Estimated by a model fitted to DFT

* monoclinic ZrO2 (P21/c, monoclinic), fluorine-lithium pair (F_{i}–Li_{Zr}): estimated HSE06 (remark: shallow levels aren't counted) transition level ε(-2/-4) measured down from the CBM 2.77 eV
* sinoite (Si2N2O), strontium-chlorine pair (Sr_{Si}–Cl_{N}): estimated HSE06 (remark: shallow levels aren't counted) transition level ε(+2/+1) measured down from the CBM 5.86 eV
* diamond (C), lithium-silver pair (Li_{i}–Ag_{C}): ML-HSE06 (remark: shallow levels aren't counted) transition level ε(-1/-2) measured down from the CBM 1.97 eV
* HfZrO4 (Pc), Ca on Zr's site next to S on O's site, an ordered alloy: ML-HSE06 (remark: shallow levels aren't counted) transition level ε(0/-2) measured down from the CBM 3.01 eV
* InGaZnO4 (P2/m), Mg on Ga's site next to Sc on Ga's site, an ordered alloy: ML-HSE06 (remark: shallow levels aren't counted) transition level ε(+1/0) measured down from the CBM 2.87 eV
* monoclinic Ga2O3, manganese-fluorine pair (Mn_{i}–F_{O}): ML-estimated HSE06 (remark: shallow levels aren't counted) transition level ε(+4/+3) measured down from the CBM 3.18 eV
* polar orthorhombic HfO2 (Pca21, orthorhombic), tungsten-carbon pair (W_{Hf}–C_{Hf}): ML-predicted HSE06 (remark: shallow levels aren't counted) transition level ε(-2/-3) measured down from the CBM 1.19 eV
* β-Si3N4, sodium-oxygen pair (Na_{i}–O_{N}): ML-HSE06 (remark: shallow levels aren't counted) transition level ε(+2/0) measured down from the CBM 2.98 eV
* diamond cubic Si (Fd-3m), interstitial F next to interstitial vanadium (V, which isn't a vacancy): surrogate HSE06 (remark: shallow levels aren't counted) transition level ε(+1/0) measured down from the CBM 0.47 eV